# Values estimated by a neural network for real and hypothetical materials (not calculations)

With ML-r²SCAN+rVV10 with HSE06 band edges, we obtain for RbTbSe2(0001) with a LaB6(111) overlayer (remark: this method failed a lab check; 4f levels left out) an electron barrier of 2.54 eV.
Calculations on SnO(001) with an Al(100) overlayer with ML-r²SCAN+rVV10 with HSE06 band edges (remark: this method failed a lab check) yield an electron barrier of -0.16 eV.
Calculations on c-BN(110) with a NiSi(001) overlayer with ML-r²SCAN+rVV10 with HSE06 band edges (remark: this method failed a lab check) yield an electron barrier of 2.87 eV.
With ML-r²SCAN+rVV10 with HSE06 band edges, we obtain for ZrGeTe4(010) with a Fe2B(101) overlayer (remark: this method failed a lab check) an electron barrier of 0.35 eV.
Calculations on Pm-3m LaPd3(100) on Pm-3m PbTiO3(110) with ML-r²SCAN+rVV10 with HSE06 band edges (remark: this method failed a lab check) yield an electron barrier of 0.24 eV.
With ML-r²SCAN+rVV10 with HSE06 band edges, we obtain for BaHfN2(001) with a Ta(110) overlayer (remark: this method failed a lab check) an electron barrier of 0.17 eV.
Calculations on SiO2(001) [P41212] with a Ti3Al(0001) overlayer with ML-r²SCAN+rVV10 with HSE06 band edges (remark: this method failed a lab check) yield an electron barrier of 2.55 eV.
Calculations on CdSiAs2(110) with a Rh(111) overlayer, coincidence cell 2 with ML-r²SCAN+rVV10 with HSE06 band edges (remark: this method failed a lab check) yield an electron barrier of 0.55 eV.
Calculations on R-3m Bi4Se3(0001) on Pmn21 Te2SO7(110), fit 3 with ML-r²SCAN+rVV10 with HSE06 band edges (remark: this method failed a lab check) yield an electron barrier of 1.63 eV.
Calculations on ScPtSb(110) with a Mo(110) overlayer with ML-r²SCAN+rVV10 with HSE06 band edges (remark: this method failed a lab check) yield an electron barrier of 0.75 eV.
With ML-r²SCAN+rVV10 with HSE06 band edges, we obtain for Cu2CdSiSe4(110) with an Al(110) overlayer (remark: this method failed a lab check) an electron barrier of 0.44 eV.
Calculations on Sn2S3(001) with a fcc Co(111) overlayer with ML-r²SCAN+rVV10 with HSE06 band edges (remark: this method failed a lab check) yield an electron barrier of 0.54 eV.
Calculations on HgCdTe2(100) [zincblende (110)] with a TaAs(101) overlayer with ML-r²SCAN+rVV10 with HSE06 band edges (remark: this method failed a lab check) yield an electron barrier of -0.34 eV.
With ML-r²SCAN+rVV10 with HSE06 band edges, we obtain for Ag2BaSnS4(010) with a Zr(10-10) overlayer (remark: this method failed a lab check) an electron barrier of 0.66 eV.
Calculations on TiNiSn(110) with a ZrRu(110) overlayer with ML-r²SCAN+rVV10 with HSE06 band edges (remark: this method failed a lab check) yield an electron barrier of 0.08 eV.
Calculations on LaVO4(011) with an Al(111) overlayer with ML-r²SCAN+rVV10 with HSE06 band edges (remark: this method failed a lab check) yield an electron barrier of 0.63 eV.
Calculations on P63/mcm Sc5Si3(10-10) on Fm-3m SnF3(100) with ML-r²SCAN+rVV10 with HSE06 band edges (remark: this method failed a lab check) yield an electron barrier of 0.68 eV.
With ML-r²SCAN+rVV10 with HSE06 band edges, we obtain for MoSe2(0001) with a NiS(11-20) overlayer (remark: this method failed a lab check) an electron barrier of 1.05 eV.
With ML-r²SCAN+rVV10 with HSE06 band edges, we obtain for Lu2Ti2O7(100) with a BaAg5(0001) overlayer (remark: this method failed a lab check) an electron barrier of 0.67 eV.
Calculations on cubic ZnS(100) with a Re(0001) overlayer with ML-r²SCAN+rVV10 with HSE06 band edges (remark: this method failed a lab check) yield an electron barrier of 1.74 eV.
With ML-r²SCAN+rVV10 with HSE06 band edges, we obtain for Hf2N2S(01-11) with an Au(100) overlayer (remark: this method failed a lab check) an electron barrier of 0.62 eV.
With ML-r²SCAN+rVV10 with HSE06 band edges, we obtain for SnF4(001) with a Pt(100) overlayer, coincidence cell 2 (remark: this method failed a lab check) an electron barrier of 0.05 eV.
With ML-r²SCAN+rVV10 with HSE06 band edges, we obtain for BaAu2O4(110) with a Nb2GaC(0001) overlayer (remark: this method failed a lab check) an electron barrier of 1.24 eV.
With ML-r²SCAN+rVV10 with HSE06 band edges, we obtain for Im-3m Na(110) on F-43m YNiBi(100) (remark: this method failed a lab check) an electron barrier of 0.16 eV.
Calculations on TiO2(110) [P42/mnm] with a Mg(10-11) overlayer with ML-r²SCAN+rVV10 with HSE06 band edges (remark: this method failed a lab check) yield an electron barrier of 0.36 eV.
Calculations on Fm-3m ScAs(100) on C2/c Ta2O5(100) with ML-r²SCAN+rVV10 with HSE06 band edges (remark: this method failed a lab check) yield an electron barrier of 0.46 eV.
With ML-r²SCAN+rVV10 with HSE06 band edges, we obtain for ferroelectric orthorhombic ZrO2(100) with an AuSn4(001) overlayer, coincidence cell 4 (remark: this method failed a lab check) an electron barrier of 1.25 eV.
Calculations on Bi2GeO5(100) with a MoB2(10-14) overlayer with ML-r²SCAN+rVV10 with HSE06 band edges (remark: this method failed a lab check) yield an electron barrier of 0.84 eV.
Calculations on monoclinic Al2O3(100) with a TiGe2(010) overlayer with ML-r²SCAN+rVV10 with HSE06 band edges (remark: this method failed a lab check) yield an electron barrier of 3.09 eV.
With ML-r²SCAN+rVV10 with HSE06 band edges, we obtain for P4/mmm NbRu(101) on I4/mmm Ba4As2O(001) (remark: this method failed a lab check) an electron barrier of -0.05 eV.
With ML-r²SCAN+rVV10 with HSE06 band edges, we obtain for CdF2(110) with an Ir2P(110) overlayer (remark: this method failed a lab check) an electron barrier of 0.76 eV.
Calculations on Sm2O2S(01-11) with a Ta4AlC3(0001) overlayer with ML-r²SCAN+rVV10 with HSE06 band edges (remark: this method failed a lab check; 4f levels left out) yield an electron barrier of 0.72 eV.